- amorphous germanium-antimony-selenium (31 at.% Ge, 18 at.% Sb and 51 at.% Se): ML-r2SCAN (remark: a learned potential made the glass) static k value 21.3
- orthorhombic Te$_{2}$S$_{5}$ (P2$_{1}$2$_{1}$2$_{1}$): ML-r²SCAN+rVV10 formation energy 0.07 eV/atom
- Hf2Cu on H-terminated diamond(001): ML-r2SCAN interfacial energy 1.98 J/m²
- two-layer SnPS$_{3}$ slab: ML-r²SCAN+rVV10 (remark: this method failed a lab check) separation energy per unit area 0.241 J/m²
- two-layer InTe slab: ML-r²SCAN+rVV10 (remark: this method failed a lab check) separation energy per unit area 0.229 J/m²
- orthorhombic BaTiO$_{3}$(010)/PbS(100) heterostructure: ML-r²SCAN+rVV10 with HSE06 band edges valence band offset of BaTiO$_{3}$ with respect to PbS -2.84 eV
- largely disordered HfMn in contact with a-HfO$_{2}$: ML-r2SCAN (remark: a learned potential made the glass; this method failed a lab check) WF_eff 3.59 eV
- amorphous Sn$_{24.6}$Al$_{6.7}$Ga$_{3.9}$O$_{64.9}$: ML-r2SCAN (remark: a learned potential made the glass) static k value 13.5
- monoclinic Pu$_{3}$AgK$_{2}$O$_{12}$ (P2$_{1}$), at 300 K: ML-r2SCAN lattice thermal conductivity κ$_{pure}$ of isotopically pure material 1.21 W/m·K
- monoclinic Mo$_{2}$Nb$_{2}$Ti$_{5}$ (C2/m): ML-r2SCAN plasma frequency 3.18 eV
- Rh(001) on a Ta$_{2}$O$_{5}$(110) substrate: ML-r²SCAN+rVV10 with HSE06 band edges n-type barrier height 2.04 eV
- triclinic SrZrN$_{2}$O$_{8}$ (P-1): ML-r2SCAN conduction-band effective mass 5.5 m₀
- bilayer ThNBr: ML-r²SCAN+rVV10 (remark: this method failed a lab check) separation energy per unit area 0.368 J/m²
- orthorhombic PdZn$_{2}$Ta(112) surface (Cmmm): ML-r2SCAN WF 4.56 eV
- Cs2LaReSb4 (C2): ML-r2SCAN formation energy -0.51 eV/atom
- two-layer ZnBr$_{2}$ slab: ML-r²SCAN+rVV10 (remark: this method failed a lab check) separation energy per unit area 0.189 J/m²